Surrogate-model predictions

h-BN [P63/mmc], Ga at a site normally held by N in the first coordination shell of substitutional F on the N site / surrogate HSE06 (remark: shallow levels aren't counted) / +1/0 level relative to the VBM 2.73 eV
silicon, interstitial Cl next to interstitial Fe / ML-estimated HSE06 (remark: shallow levels aren't counted) / +2/+1 level relative to the VBM 0.14 eV
wurtzite GaN, In_Ga substitutional defect immediately neighbouring the Cu-on-Ga substitution / ML-predicted HSE06 / neutral-state association energy 0.04 eV
cubic BAs [F-43m], Ca in place of one B atom beside As in place of one B atom / ML-estimated HSE06 / binding energy associated with As_B(+1) + Ca_B(-1) → As_B–Ca_B(0) 0.48 eV
zinc-blende GaAs [F-43m], nearest-neighbour configuration of the C-on-As substitution and substitutional Y on the Ga site / ML-estimated HSE06 / binding energy (Fermi level at the valence band's top) 0.31 eV
monoclinic HfO2 [P21/c], niobium substituting for hafnium next to a manganese interstitial / ML-estimated HSE06 / pair binding energy (Nb_Hf(0) + Mn_i(-1) → Nb_Hf–Mn_i(-1)) 0.55 eV
bixbyite Y2O3, one Y atom in place of a host O atom and Zr substituting for Y side by side / estimated HSE06 (remark: shallow levels aren't counted) / +4/+2 level, VBM-referenced 2.94 eV
cuprite Cu2O, B_i in the -1 charge state / ML-r2SCAN / diffusion barrier 1.22 eV
InGaZnO4 [P2/m], Al on Ga's site next to interstitial In, an ordered alloy / ML-predicted HSE06 (remark: shallow levels aren't counted) / transition level for +3/+1 relative to the VBM 2.54 eV
2H-WS2 [P63/mmc], nearest-neighbor pair of Zn substituting for W and Se replacing a S atom / ML-HSE06 (remark: shallow levels aren't counted) / (-1/-2) level measured from the valence band maximum 0.72 eV
bulk 2H-WSe2, first-neighbour pair formed by Be substituting for W and an interstitial H atom / ML-predicted HSE06 / energy lowering upon pairing, Be_W(-3) + H_i(0) → Be_W–H_i(-3) 1.53 eV
theta-Al2O3, Ge_Al-Ti_Al pair / ML-predicted HSE06 (remark: shallow levels aren't counted) / E(+2/+1) − E_VBM 3.07 eV
orthorhombic NiSi, Pd_Si–V_Si complex / ML-r2SCAN / migration energy 1.86 eV
TiN, Au_N–V_N pair, rock-salt / surrogate r2SCAN / migration enthalpy 3.47 eV
zircon-type ZrSiO4, nitrogen at an oxygen site beside molybdenum at a zirconium site / ML-estimated HSE06 / binding energy in the neutral charge state 2.22 eV
HfZrO4 [Pc], Al on the Zr site next to W at a Hf site, an ordered alloy / ML-predicted HSE06 / binding energy of the neutral pair 2.8 eV
diamond (C), Zr on C's site next to interstitial H / estimated HSE06 / pair binding energy (Zr_C(0) + H_i(0) → Zr_C–H_i(0)) 0.2 eV
4H-SiC [P63mc], Be on Si's site next to vanadium (V, which isn't a vacancy) on Si's site / ML-hybrid DFT (HSE06) (remark: shallow levels aren't counted) / triple acceptor level (2-/3-) above E_v 3.12 eV
α-quartz SiO2, interstitial Cr atom paired with the Na_i defect at nearest-neighbour distance / surrogate HSE06 / complex binding energy for total charge +3 -1.62 eV
fluorite CeO2, V_Ce defect adjacent to interstitial Na / ML-predicted HSE06 / fixed-charge binding energy (q = -1) 1.81 eV
β-Ga2O3, Ga at an interstitial site and Li occupying one Ga site on neighbouring sites / ML-estimated HSE06 / E_B (neutral) 8.34 eV
β-Si3N4, Cd on Si's site next to Y on Si's site / ML-predicted HSE06 / stabilization energy of the pair in Cd_Si(-1) + Y_Si(0) → Cd_Si–Y_Si(-1) 0.51 eV
germanium, Cu_i defect immediately neighbouring the Te-on-Ge substitution / surrogate HSE06 (remark: shallow levels aren't counted) / ε(+3/+1) referenced to the valence band edge 0.46 eV
zinc-blende InP, complex of B substituting for In and Se on the P site / surrogate HSE06 / binding energy (positive if they attract) (Fermi level at mid-gap) 0 eV